Q: What does ML-r2SCAN give for Ga3Sc2Zn5 in P-4m2, no. 115?
A: The ratio of absorption cross-section to particle volume for a small sphere suspended in water at wavelengths of 400 to 700 nm is 12.3 μm²/μm³.

Q: What does ML-r2SCAN with HSE06's shift give for amorphous Zr62Pb35Si3 oxide (remark: a learned potential made the glass; this method failed a lab check)?
A: The refractive index at a wavelength of 633 nm is 2.231.